These calculated values have been blurred a little, so none is exact

Task: estimate the approximate HSE06 result for Lu on Hf's site next to interstitial Li in monoclinic HfO2 (P21/c).
Answer: pairing energy for E$_{F}$ at midgap (positive if bound) 0.09 eV